Estimates for ideal, clean interfaces

## rock-salt NdTe(100)/sillenite Bi₁₂GeO₂₀(100)
ML-estimated r2SCAN+rVV10 results
remark: this method failed a lab check: work of separation
work of separation W_sep: 1.52 J m⁻²

## Fm-3m Rh(100) on I-4 ZnGa2Se4(001)
ML-estimated r2SCAN+rVV10 results
remark: this method failed a lab check: work of separation
work of separation W_sep: 2.41 J m⁻²

## hexagonal Ru(101̄1)/rhombohedral Sb(011̄5)
ML-estimated r2SCAN+rVV10 results
work of separation W_sep: 2.59 J m⁻²

## orthorhombic NiSi(001)/cubic C(111)
ML-estimated r2SCAN+rVV10 results
remark: this method failed a lab check: work of separation
work of separation W_sep: 4.17 J m⁻²

## cubic YH₂(111)/fluorite-type NiSi₂(111)
ML-estimated r2SCAN+rVV10 results
work of separation W_sep: 2.68 J m⁻²

## hexagonal Ta₃AlC₂(0001)/hexagonal Ru(101̄0)
ML-estimated r2SCAN+rVV10 results
work of separation W_sep: 6.23 J m⁻²

## NiAl(110) deposited on PbF₂(111) (fluorite structure)
ML-estimated r2SCAN+rVV10 results
remark: this method failed a lab check: a work of adhesion's change between two substrates
work of separation W_sep: 1.08 J m⁻²

## cubic ZrMo₂(111)/cubic ScPt₃(111)
ML-estimated r2SCAN+rVV10 results
work of separation W_sep: 4.94 J m⁻²